Neural-network predictions

With ML-r²SCAN, we obtain for Li3ScAs2(0001) (space group P63mc) an E_surf of 0.52 J m⁻².

Calculations on CaVO3F(100) (space group Pcca) with ML-r²SCAN yield an E_surf of 0.57 J m⁻².

Calculations on NaCdBi(120) (space group Pnma) with ML-r²SCAN+rVV10 yield an E_surf of 0.45 J m⁻².

Calculations on Ir3As(103) (space group I4/mcm) with ML-r²SCAN yield an E_surf of 1.87 J m⁻².

Calculations on Hg2AuPO4(041) (space group Pbam) with ML-r²SCAN yield an E_surf of 0.37 J m⁻².

Calculations on Li3FeO3(110) (space group Pnma) with ML-r²SCAN+U yield an E_surf of 0.92 J m⁻².

With ML-PBEsol, we obtain for V3NiP2(120) (space group Pmn21) an E_surf of 2.32 J m⁻².

With ML-r²SCAN, we obtain for Fr2BrCl5(011) (space group P21/m) an E_surf of 0.10 J m⁻².

With ML-r²SCAN+U, we obtain for Ra2SiO4(010) (space group C2/c) an E_surf of 0.60 J m⁻².

Calculations on the (310) surface of Bi15MoSb16Te48 (space group Cm) with ML-r²SCAN+rVV10 yield an E_surf of 0.36 J m⁻².

Calculations on Hf2Ti11NiO28(011) (space group P21/c) with ML-r²SCAN+U yield an E_surf of 1.10 J m⁻².

Calculations on the (001) surface of Bi2Mo3Hf3 (space group P21/m) with ML-r²SCAN+rVV10 yield an E_surf of 0.28 J m⁻².

Calculations on AgPbBr3(01-12) (space group R3c) with ML-r²SCAN+rVV10 yield an E_surf of 0.27 J m⁻².

Calculations on the (001) surface of CaNiO2 (space group P4/mmm) with ML-r²SCAN+U yield an E_surf of 0.96 J m⁻².

With ML-PBEsol, we obtain for NaPb2S3(01-13) (space group P-3m1) an E_surf of 0.28 J m⁻².

Calculations on Sr3Pd6Al2(110) (space group Im-3m) with ML-r²SCAN yield an E_surf of 0.97 J m⁻².